Learned estimates of DFT results for possibly hypothetical materials:

TmTl(100)/GaSb(100) contact by ML-r²SCAN+rVV10 with HSE06 band edges (remark: this method failed a lab check; 4f levels left out) -> electron barrier 0.45 eV
Sr3CaEu2As6 [P-6c2] by ML-r²SCAN+rVV10 -> bulk modulus 46.8 GPa
film of Ir(111) on corundum-structured In2O3(11−20) by ML-r²SCAN+rVV10 with HSE06 band edges -> electron barrier -0.07 eV
SrGaSn5 [P3m1, #156], (01-11) facet by ML-DFT (PBEsol) -> work function 3.88 eV
Ag2Cu(SeO3)2 [C2/m, #12] by ML-r²SCAN+rVV10 -> hole mass 4.6 m_e
C12H16Cu2N8 [Fdd2, #43] by ML-r²SCAN+rVV10 -> predicted band gap 2.44 eV
MgHgAuI4Br [P-1, #2] by ML-r2SCAN meta-GGA -> formation energy -0.62 eV per atom
ordered SnS0.5Se0.5 [R-3m, #166] by ML-r2SCAN meta-GGA -> bulk modulus 56 GPa
film of Cu(001) on MoB(110) by ML-r²SCAN+rVV10 (remark: this method failed a lab check) -> work of separation 3.42 J/m²
tungsten [Im-3m, #229], zinc dissolved at low concentration by ML-r2SCAN meta-GGA -> heat of solution from its element 1.23 eV
YAgGaSi2 [P4/nmm, #129] by ML-r2SCAN meta-GGA -> predicted band gap 0.00 eV
Mg3AgAu2 [P4/mmm, #123], neutral vacancy on the Au sublattice (VAu), Au-rich by ML-r2SCAN meta-GGA -> formation energy 1.03 eV
ordered Rb0.5K1.5CuP [Pm, #6] by ML-HSE06 hybrid DFT -> predicted band gap 1.81 eV
cubic PbTiO3(110)/MgTe(10-10), coincidence cell 2 by ML-r²SCAN+rVV10 (remark: this method failed a lab check) -> work of separation 1.01 J/m²
ZnCaGe2N4 [Pmn2_1, #31] by ML-r²SCAN, without spin-orbit coupling -> electron effective mass 0.246 electron masses
Zn2HfO4 [Cm], interstitial Zn by ML-r²SCAN with HSE06 band edges (remark: further charges may be stable) -> transition level above valence band (+1/0) 3.80 eV